# Predictions of a model fitted to DFT for known or invented materials (not first-principles results)

ML-r2SCAN+rVV10 run on amorphous Si56S23Te21 (remark: a learned potential made the glass) finished: Young's modulus = 37.7 GPa
ML-r²SCAN run on LaN3O4 [Ama2] finished: estimated VBM–CBM gap = 3.02 eV